Machine-learning estimates, not calculations

When an O–Y defect pair (O$_{\mathrm{i}}$–Y$_{\mathrm{Hf}}$) in monoclinic HfO$_{2}$ is calculated with ML-estimated HSE (remark: shallow levels aren't counted), the E(-3/-1) - E$_{VBM}$ is 2.69 eV.
We ran ML-predicted HSE on a Re–Hf defect pair (Re$_{\mathrm{Hf}}$–Hf$_{\mathrm{O}}$) in HfZrO$_{4}$ in Pc (ordered arrangement of the alloy atoms) (remark: shallow levels aren't counted) and found that its E(-3/-2) - E$_{VBM}$ is 4.97 eV.
When S on O's site next to interstitial F in Si2N2O in Cmc21 is calculated with ML-estimated HSE (remark: shallow levels aren't counted), the E(-3/-1) - E$_{VBM}$ is 6.08 eV.
When a Zr–N defect pair (Zr$_{\mathrm{Ge}}$–N$_{\mathrm{O}}$) in rutile GeO$_{2}$ in P4$_{2}$/mnm is calculated with ML-estimated HSE (remark: shallow levels aren't counted), the E(0/+3) - E$_{VBM}$ is 0.52 eV.
When a Ti–Sc defect pair (Ti$_{\mathrm{Al}}$–Sc$_{\mathrm{Al}}$) in alpha-Al$_{2}$O$_{3}$ is calculated with ML-HSE (remark: shallow levels aren't counted), the E(-2/-1) - E$_{VBM}$ is 7.97 eV.
When a Mn–C defect pair (Mn$_{\mathrm{i}}$–C$_{\mathrm{N}}$) in h-BN in P6$_{3}$/mmc is calculated with ML-HSE (remark: shallow levels aren't counted), the E(-1/0) - E$_{VBM}$ is 5.5 eV.
We ran ML-predicted HSE on a vacancy–As defect pair (Va$_{\mathrm{O}}$–As$_{\mathrm{La}}$) in A-type La$_{2}$O$_{3}$ (remark: shallow levels aren't counted) and found that its E(+2/+4) - E$_{VBM}$ is 2.35 eV.
We ran ML-estimated HSE on a C–In defect pair (C$_{\mathrm{i}}$–In$_{\mathrm{Mg}}$) in MgO in Fm$\bar{3}$m (remark: shallow levels aren't counted) and found that its E(+1/+2) - E$_{VBM}$ is 2.83 eV.
We ran ML-HSE on F on C's site next to Zn on Si's site in 4H-SiC in P63mc (remark: shallow levels aren't counted) and found that its E(-1/+1) - E$_{VBM}$ is 1.96 eV.
When a Co–vacancy defect pair (Co$_{\mathrm{i}}$–Va$_{\mathrm{N}}$) in wurtzite GaN in P6$_{3}$mc is calculated with ML-HSE (remark: shallow levels aren't counted), the E(+2/+3) - E$_{VBM}$ is 0.65 eV.
We ran ML-estimated HSE on In on Zn's site next to interstitial C in wurtzite ZnO in P63mc (remark: shallow levels aren't counted) and found that its E(+2/+3) - E$_{VBM}$ is 0.44 eV.